Surrogate-model predictions for materials that may not exist (not calculations)

ML-r2SCAN+rVV10 run on amorphous Zr87Ta13 oxide (remark: a learned potential made the glass) finished: formation energy = -3.57 eV atom⁻¹
ML-r2SCAN+rVV10 run on amorphous Zn87Ge10Co3 oxide (remark: a learned potential made the glass) finished: formation energy = -1.59 eV atom⁻¹
ML-r2SCAN+rVV10 run on amorphous Se73P27 oxynitride with 27% N (remark: a learned potential made the glass) finished: formation energy = -1.19 eV atom⁻¹
ML-r2SCAN+rVV10 run on amorphous Hf0.77Al0.15Zr0.08O0.789N0.758 (remark: a learned potential made the glass) finished: formation energy = -2.65 eV atom⁻¹